Surrogate-model predictions for possibly hypothetical materials (not calculations)

Calculations on monoclinic Y6Ti2Se3S (space group C2/m, no. 12) with ML-r2SCAN yield a R(450 nm) of 36.5 %. With ML-r2SCAN, we obtain for tetragonal Pd2TaGa (space group P4/mmm, no. 123) a R(450 nm) of 42.1 %. Calculations on rhombohedral Ba2AuMg (space group R3m, no. 160) with ML-r2SCAN+rVV10 yield a R(450 nm) of 57.6 %. With ML-r2SCAN, we obtain for trigonal Ca2In10CoAg3 (space group P-3, no. 147) a R(450 nm) of 70.3 %. Calculations on tetragonal Co5Zn3 (space group P4/mmm, no. 123) with ML-r2SCAN yield a R(450 nm) of 54.1 %. Calculations on cubic HfCu2 (space group Fd-3m, no. 227) with ML-r2SCAN yield a R(450 nm) of 53.0 %. With ML-r2SCAN, we obtain for tetragonal Fe2HfRh9 (space group P4/mmm, no. 123) a R(450 nm) of 65.3 %. Calculations on tetragonal CaNi4Ti6 (space group I-42m, no. 121) with ML-r2SCAN yield a R(450 nm) of 51.5 %. With ML-r2SCAN+rVV10, we obtain for AuAl2TiS5 (space group Pmmm) a R(450 nm) of 23.3 %. Calculations on rhombohedral Sr2Pt3Ge (space group R-3m, no. 166) with ML-r2SCAN yield a R(450 nm) of 50.1 %. Calculations on hexagonal Cd6IrGa2 (space group P-62m, no. 189) with ML-r2SCAN yield a R(450 nm) of 64.9 %. With ML-r2SCAN, we obtain for orthorhombic Sc5PdGa2 (space group Pbam, no. 55) a R(450 nm) of 43.1 %. Calculations on tetragonal Sr2MgNi3Sn4 (space group P-4m2, no. 115) with ML-r2SCAN yield a R(450 nm) of 35.4 %. With ML-r2SCAN, we obtain for tetragonal SbCu12 (space group I4/mmm, no. 139) a R(450 nm) of 59.6 %. Calculations on rhombohedral LaIn2Sn9 (space group R-3m, no. 166) with ML-r2SCAN yield a R(450 nm) of 76.2 %. Calculations on monoclinic Ag6Al2Zn (space group C2/m, no. 12) with ML-r2SCAN yield a R(450 nm) of 66.5 %. With ML-r2SCAN, we obtain for orthorhombic Mg2ZrPd2 (space group Cmmm, no. 65) a R(450 nm) of 47.4 %. With ML-r2SCAN, we obtain for CaRh6C6 (space group P4/mmm) a R(450 nm) of 47.8 %. Calculations on monoclinic Cr5S2 (space group C2/c, no. 15) with ML-r2SCAN yield a R(450 nm) of 48.0 %. Calculations on MoNb5Ir4 (space group P4/mmm) with ML-r2SCAN yield a R(450 nm) of 59.1 %. Calculations on monoclinic LaTaW6 (space group Cm, no. 8) with ML-r2SCAN yield a R(450 nm) of 53.6 %. With ML-r2SCAN, we obtain for orthorhombic Sr3Hf10Ti2Al2Pt6 (space group Pmmm, no. 47) a R(450 nm) of 47.6 %. With ML-r2SCAN, we obtain for tetragonal CaVKP2 (space group I-4m2, no. 119) a R(450 nm) of 27.2 %. With ML-r2SCAN+rVV10, we obtain for monoclinic AgZr2Se4 (space group Cm, no. 8) a R(450 nm) of 32.5 %. With ML-r2SCAN, we obtain for tetragonal MgNiPdCu (space group I-4m2, no. 119) a R(450 nm) of 55.8 %. Calculations on orthorhombic Y4Mn6Al3Ni5Au2 (space group Fmmm, no. 69) with ML-r2SCAN yield a R(450 nm) of 50.7 %. With ML-r2SCAN, we obtain for tetragonal YRu2Zn2As (space group P4/mmm, no. 123) a R(450 nm) of 46.0 %. With ML-r2SCAN, we obtain for tetragonal Er2Cu4Ge3As (space group P4mm, no. 99) a R(450 nm) of 48.2 %. With ML-r2SCAN, we obtain for monoclinic LaIr3P2 (space group C2/m, no. 12) a R(450 nm) of 46.8 %. With ML-r2SCAN, we obtain for Hf4Zr3N (space group Pm) a R(450 nm) of 52.7 %. With ML-r2SCAN, we obtain for orthorhombic Pd3P2 (space group Ibam, no. 72) a R(450 nm) of 48.0 %. With ML-r2SCAN, we obtain for tetragonal Cr2InAl3 (space group P-4m2, no. 115) a R(450 nm) of 51.7 %.